formula, space group, case, method, remark, result
In0.125Al0.625Ga0.25As/In0.5Ga0.5As0.25P0.75 heterojunction grown on GaAs(001), -, -, ML-HSE06 + spin-orbit coupling, this method failed a lab check, E_c(In0.5Ga0.5As0.25P0.75) - E_c(In0.125Al0.625Ga0.25As) -0.27 eV
single-layer h-BN/Nb(110), -, -, ML-r²SCAN+rVV10, -, energy per unit area to separate the interface into unrelaxed slabs 1.01 J m-2
GeZr2, "Pnma, #62", -, ML-DFT-r2SCAN, -, bulk resistivity at room temperature 74 micro-ohm cm
RbCl(100)/BaMg2Sb2(0001), -, -, ML-r²SCAN+rVV10 with HSE06 band edges, -, E_v(RbCl) - E_v(BaMg2Sb2) -4.53 eV
CoF5Ga, "Immm, #71", -, ML-PBE0, -, predicted E_gap 5.75 eV
ordered Hg0.75Zn0.25Te(012) slab, "P1, #1", -, ML-RPBE, -, RPBE ΔE_ads(*H) 1.03 eV
CuO3Sr2, "Immm, #71", substitutional fluorine impurity at the oxygen site (FO), ML-r²SCAN with HSE06 band edges, further charges may be stable, charge-state transition level (+/0) referenced to the VBM 1.92 eV
amorphous Ge14Se61Te25, -, -, ML-r²SCAN+rVV10, a learned potential made the glass, formation energy per atom -0.03 eV per atom